A fitted model's guesses for known or invented materials (not calculations)

| compound | symmetry | functional | E(VB) − E(VB−1) in the spin channel of the valence-band maximum [eV] |
|---|---|---|---|
| RbUAs2O8 | P63/mmc | ML-r2SCAN+U | 0.013 |
| BCoF4 | P21/c | ML-r2SCAN+U | 0.004 |
| Ga2MnTeSe3 | P1 | ML-r2SCAN+rVV10 | 0.083 |
| V4CoO12 | Imm2 | ML-r2SCAN+U | 0.048 |
| hetaerolite (Mn2ZnO4) | - | ML-r2SCAN+U | 0.048 |
| BaSr3Cu8Gd8O24 | P222 | ML-DFT (r2SCAN) | 0.002 |
| VCrNa2S4 | P2/m | ML-DFT (r2SCAN) | 0.123 |
| EuY2S4 | I-42d | ML-DFT (r2SCAN) | 0.000 |